Approximate values: calculated results with some random noise added.

Going by approximate r2SCAN, the lowest total energy found for defects 4.6 Å apart minus that of the nearest pair in the +2 charge state for P on Ge's site next to Sb on Si's site in zinc-blende SiGe (F-43m, an ordered alloy) (remark: P_Ge–Sb_Si(+2) can rearrange into a lower defect) should be about -0.33 eV.
Q: What is the approximate HSE06 segregation energy from bulk Si for interstitial F at the Ge/Si(111) interface (1.95×10¹⁴ atoms/cm²) (remark: another sort of site lies lower)? A: 0.23 eV.
The approximate r2SCAN functional places the Q (diffusion) for migration of the Sn_Pt–V_Pt pair in platinum at about 1.7 eV.
The value we adopt for the approximate r2SCAN intergranular segregation free energy of the Ru(Ag) alloy at 550 K is about -0.95 eV.
Based on approximate HSE06+SOC, the barrier height for electrons going from Si₀.₄₆₈₇₅Ge₀.₅₃₁₂₅ to Si₀.₉₀₆₂₅Sn₀.₀₉₃₇₅ for the Ge₀.₅₃₁₂₅Si₀.₄₆₈₇₅/Sn₀.₀₉₃₇₅Si₀.₉₀₆₂₅ heterojunction, (110) orientation, at the in-plane lattice constant of Si₀.₅Ge₀.₅ is estimated at -0.22 eV.
With approximate r2SCAN+rVV10, the interface separation energy for a cubic GaP(110)/anti-Ruddlesden-Popper Ca₄P₂O(001) junction is 0.81 J/m2.
Next is a vacancy on the O sublattice adjacent to Mg incorporated on the Hf sublattice (V_O–Mg_Hf) in hafnia (Pca2₁), where approximate HSE06 puts the metastable (1+/0) thermodynamic transition level above the valence band edge at about 0.71 eV.
Applied to Mg substituting for Ge or Si at the Ge/Si(001) heterointerface (0.84×10¹⁴ atoms/cm²), approximate r2SCAN gives the segregation energy from bulk Ge as about 0.10 eV.
